Surrogate-model predictions

Crystal & Theory & Remark & Work of separation [J/m²] \\
\hline
V (110)/K2PtCl4 (100) & surrogate r2SCAN+rVV10 & this method failed a lab check: work of separation & 1.34 \\
Zr9S2 (101)/InBi (102) & surrogate r2SCAN+rVV10 & - & 2.42 \\
LaCuO3 (01-12)/Co2AlSi2 (01-11) & surrogate r2SCAN+rVV10 & - & 4.33 \\
Fm-3m Ag(100) on Im-3m Na(100) & surrogate r2SCAN+rVV10 & - & 1.09 \\